Estimates, from a fitted model

For each compound: ML-estimated melting temperature T_m [K]; ML-estimated bulk modulus [GPa]; ML-estimated Debye temperature θ_D [K]; ML-estimated volume per atom [Å³]
Cs0.95Rb1.05: 319 2.21 47 101.2
I2O7: 465 28.2 270 14.39
Lu6HfTe5: 2096 67 180 26.4
AlH9C3: 304 8.4 330 10.14
FeInGaTe4: 1038 32.1 190 30.5
K9Pr3CdI18Br2: 820 12.7 120 41.8
Sr3Sn2: 1428 32.6 200 36.6
CuIrBr5: 605 18.4 130 26.4
Si(Fe3O5)4: 1665 198 570 10.30
Cs0.3K0.7Cl: 955 17.3 190 33.8
CrAl2 [P6222]: 1566 111 540 14.20
RhC2: 1609 238 530 9.91
CsSb2: 936 15.9 130 42.7
Au4LiNb: 1318 145 210 16.15
FeLi8: 511 17.5 310 19.03
ErBiO3: 1686 89 290 14.99
Si3Pd4Sb4: 1098 101 260 19.91
RuC2: 2015 318 730 9.11
SnICl: 536 21.5 140 31.5
NbTe4Br: 1021 28.9 170 30.2